Estimated by a model fitted to DFT

According to ML-predicted HSE06 hybrid DFT, Si on C's site next to interstitial vanadium (V, which isn't a vacancy) in C (space group Fd-3m) has a complex binding energy (Si_C⁰ + vanadium_i⁰ -> (Si_C-vanadium_i)⁰, positive if bound) of 0.7 eV.